Estimated by a model fitted to DFT

Ti$_2$O$_3$ (0001) on MgB$_2$ (10$\bar{1}$1); ML-predicted r²SCAN+rVV10; work of separation: 2.23 J m-2
P63/mmc Lu(0001) on R-3m B6P(0001); ML-predicted r²SCAN+rVV10 (remark: this method failed a lab check: work of separation); work of separation: 3.86 J m-2
Ni$_3$C (01$\bar{1}$2) on Ra (110); ML-predicted r²SCAN+rVV10; work of separation: 2.1 J m-2
P63/mmc WS2(0001) on P63mc PbI2(0001) [4H polytype]; ML-predicted r²SCAN+rVV10; work of separation: 0.21 J m-2
Ru$_2$B$_3$ (10$\bar{1}$1) on HfH$_2$ (101); ML-predicted r²SCAN+rVV10; work of separation: 3.66 J m-2
Cd (0001)/Y$_2$SiO$_5$ (001) (X2 oxyorthosilicate structure) stack; ML-predicted r²SCAN+rVV10 (remark: this method failed a lab check: a work of adhesion's change between two substrates); work of separation: 0.63 J m-2
P63/mmc Tm(0001) on R-3c GaF3(0001); ML-predicted r²SCAN+rVV10 (remark: this method failed a lab check: work of separation); work of separation: 3.71 J m-2
SrAgP (0001) on KLaS$_2$ (0001); ML-predicted r²SCAN+rVV10; work of separation: 1.58 J m-2
VIr$_3$ (111) on YAlO$_3$ (110); ML-predicted r²SCAN+rVV10 (remark: this method failed a lab check: work of separation); work of separation: 1.86 J m-2
Ti$_2$GaC (0001) on LaN (100); ML-predicted r²SCAN+rVV10 (remark: this method failed a lab check: work of separation); work of separation: 2.51 J m-2
Mo (110)/Nb-ended NbB$_2$ (0001) (aluminium diboride structure) stack; ML-predicted r²SCAN+rVV10 (remark: this method has passed no lab check, and failed one on pairs that react); work of separation: 5.51 J m-2
MgTi$_2$O$_5$ (110) on Sr$_3$SiO (010); ML-predicted r²SCAN+rVV10; work of separation: 1.48 J m-2
WTe$_2$ (001) on ZnAl$_2$S$_4$ (111); ML-predicted r²SCAN+rVV10 (remark: this method failed a lab check: work of separation); work of separation: 0.67 J m-2
ZrSi$_2$ (010) on BaTiF$_6$ (10$\bar{1}$0); ML-predicted r²SCAN+rVV10 (remark: this method failed a lab check: work of separation); work of separation: 1.22 J m-2
LaBi (100) on AgSbF$_6$ (100); ML-predicted r²SCAN+rVV10 (remark: this method failed a lab check: work of separation); work of separation: 1.22 J m-2
TaN (10$\bar{1}$0) [P$\bar{6}$m2] on In (101); ML-predicted r²SCAN+rVV10; work of separation: 0.98 J m-2
Fm-3m La(111) on P63/mmc Re(0001); ML-predicted r²SCAN+rVV10; work of separation: 3.38 J m-2
Pnma ZrGe(110) on P-3m1 Sc2C(01-11); ML-predicted r²SCAN+rVV10; work of separation: 2.22 J m-2
La (111)/ZnGa$_2$O$_4$ (001) (spinel structure) stack; ML-predicted r²SCAN+rVV10 (remark: this method failed a lab check: a work of adhesion's change between two substrates); work of separation: 2.02 J m-2
HfN (100) on CaF$_2$ (111); ML-predicted r²SCAN+rVV10 (remark: this method failed a lab check: work of separation); work of separation: 1.11 J m-2
CuAu$_3$ (110) on Ag$_2$O (110); ML-predicted r²SCAN+rVV10 (remark: this method failed a lab check: work of separation); work of separation: 2.17 J m-2
FeNi$_3$ (111) on Nb$_2$O$_5$ (100); ML-predicted r²SCAN+rVV10 (remark: this method failed a lab check: work of separation); work of separation: 1.4 J m-2
Cu (110) on MgAg (100); ML-predicted r²SCAN+rVV10; work of separation: 2.47 J m-2
ZrNi$_3$ (0001) on Zr$_2$Ni (110); ML-predicted r²SCAN+rVV10; work of separation: 4.57 J m-2
Nb$_4$O$_5$ (100) on W$_5$Si$_3$ (110); ML-predicted r²SCAN+rVV10; work of separation: 3.76 J m-2
PtIn$_2$ (111) on FeSn (0001); ML-predicted r²SCAN+rVV10; work of separation: 1.89 J m-2
NbAu$_2$ (11$\bar{2}$0) on Hf$_5$Si$_3$ (10$\bar{1}$0); ML-predicted r²SCAN+rVV10; work of separation: 4.52 J m-2
ZrB$_2$ (11$\bar{2}$0) on KF (100); ML-predicted r²SCAN+rVV10 (remark: this method failed a lab check: work of separation); work of separation: 0.73 J m-2
cubic CdSe (100) on Cu$_3$TaTe$_4$ (100); ML-predicted r²SCAN+rVV10; work of separation: 0.7 J m-2
C2/m As2Te3(001) on P-3m1 Li2CeP2(0001); ML-predicted r²SCAN+rVV10; work of separation: 0.44 J m-2
TaGe$_2$ (10$\bar{1}$0) on Ta$_2$Se (001); ML-predicted r²SCAN+rVV10; work of separation: 1.08 J m-2
Fm-3m Ag(100) on Cmcm CrB(021); ML-predicted r²SCAN+rVV10; work of separation: 2.78 J m-2